{"formula": "LaCe3C8Br4O24", "sg": "Cc", "xc": "ML-r2SCAN+rVV10", "heat of formation [eV/atom]": -2.0}
{"formula": "InAs(110) [F-43m]/Ca2ZnN2(001) [I4/mmm]", "xc": "ML-r2SCAN+rVV10", "remark": "this method failed a lab check", "work of separation (WoS) [J/m^2]": 0.6}
{"formula": "melt-quenched amorphous 62.6SiO2·25.7TiO2·11.7Ta2O5", "xc": "ML-HSE06", "remark": "a learned potential made the glass", "estimated band gap (tail states included) [eV]": 4.8}
{"formula": "MoB(001) [I4_1/amd]/CaF2(111) [Fm-3m] Schottky contact", "xc": "ML-r2SCAN+rVV10 with HSE06 band edges", "remark": "this method failed a lab check", "n-type Schottky barrier height [eV]": 3.4}
{"formula": "Ho4N (221)", "sg": "Cmce", "xc": "ML-r²SCAN", "WF [eV]": 3.2}
{"formula": "BaSr3Pd", "sg": "Pm-3m", "xc": "ML-r²SCAN", "plasma frequency [eV]": 2.4}
{"formula": "CsAlTe2", "sg": "P-6m2", "xc": "ML-r2SCAN+rVV10", "CBM effective mass [m_0]": 0.4}
{"formula": "Bi6O", "sg": "C2/c", "case": "(11-1) surface", "xc": "ML-r²SCAN", "WF [eV]": 4.0}